These calculated values have been blurred a little, so none is exact

At the approximate HSE06 hybrid DFT level, the complex formed by carbon on the silicon site and tin on the silicon site in alpha-quartz SiO2 (space group No. 154) (remark: the host may rearrange around C_Si–Sn_Si(-1)) shows a (0/-) thermodynamic transition level above the valence band edge of 5.53 eV. At the approximate HSE06 hybrid DFT level, F on O's site next to a vacancy of Ga in β-Ga2O3 (space group C2/m) shows a (-/2-) thermodynamic transition level above the valence band edge of 1.69 eV. At the approximate HSE06 hybrid DFT level, the complex formed by titanium on the silicon site and the nitrogen interstitial in 4H-SiC (remark: Ti_Si–N_i can rearrange into a lower defect) shows a (+/0) thermodynamic transition level above the valence band edge of 1.04 eV. According to approximate HSE06 hybrid DFT, the complex formed by substitutional carbon and the hydrogen interstitial in Si has a (0/-) thermodynamic transition level above the valence band edge of 0.9 eV. According to approximate HSE06 hybrid DFT, Ta on Hf's site next to Zr on Hf's site in HfO2 (space group Pca21) (remark: some electrons of Ta_Hf–Zr_Hf(-4) may be the host's own; some electrons of Ta_Hf–Zr_Hf(-5) may be the host's own; Ta_Hf–Zr_Hf(-5) may not be converged) has a (4-/5-) thermodynamic transition level above the valence band edge of 5.4 eV. According to approximate HSE06 hybrid DFT, B on Ga's site next to C on N's site in wurtzite GaN (space group P63mc) (remark: B_Ga–C_N(+3) has rearranged away from the named sites) has a (3+/0) thermodynamic transition level above the valence band edge of 0.94 eV. According to approximate HSE06 hybrid DFT, a vacancy of W next to interstitial H in 2H-WSe2 (space group P63/mmc) has a (-/2-) thermodynamic transition level above the valence band edge of 1.13 eV. According to approximate HSE06 hybrid DFT, the complex formed by the oxygen self-interstitial and the oxygen self-interstitial in cubic Y2O3 (space group No. 206) has a (2+/+) thermodynamic transition level above the valence band edge of 0.76 eV. At the approximate HSE06 hybrid DFT level, interstitial H next to interstitial O in alpha-Al2O3 (space group R-3c) shows a (2+/+) thermodynamic transition level above the valence band edge of 0.29 eV. At the approximate HSE06 hybrid DFT level, the complex formed by silicon on the aluminum site and the nitrogen self-interstitial in AlN shows a (+/0) thermodynamic transition level above the valence band edge of 1.38 eV. At the approximate HSE06 hybrid DFT level, C on S's site next to a vacancy of W in 2H-WS2 (space group P63/mmc) shows a (0/-) thermodynamic transition level above the valence band edge of 1.24 eV. At the approximate HSE06 hybrid DFT level, Hf on Zr's site next to Si on Zr's site in monoclinic ZrO2 (space group P21/c) shows a (0/-) thermodynamic transition level above the valence band edge of 4.79 eV. At the approximate HSE06 hybrid DFT level, the complex formed by an aluminum vacancy defect and an oxygen vacancy defect in rhombohedral LaAlO3 shows a (-/2-) thermodynamic transition level above the valence band edge of 4.04 eV. According to approximate HSE06 hybrid DFT, Ga on Sn's site next to In on Sn's site in rutile SnO2 (space group P42/mnm) (remark: the host may rearrange around Ga_Sn–In_Sn(0)) has a (0/-) thermodynamic transition level above the valence band edge of 0.9 eV. At the approximate HSE06 hybrid DFT level, the complex formed by gallium on the indium site and nitrogen on the oxygen site in bixbyite In2O3 (remark: the host may rearrange around Ga_In–N_O(+4)) shows a (4+/3+) thermodynamic transition level above the valence band edge of 0.49 eV. According to approximate HSE06 hybrid DFT, the complex formed by carbon on the nitrogen site and oxygen on the nitrogen site in β-Si3N4 has a (+/0) thermodynamic transition level above the valence band edge of 1.42 eV.